SnP$_{4}$O$_{12}$ (Cmme, #67), (001) slab, from the bulk band edges
functional: ML-HSE06
ionization energy: 9.54 eV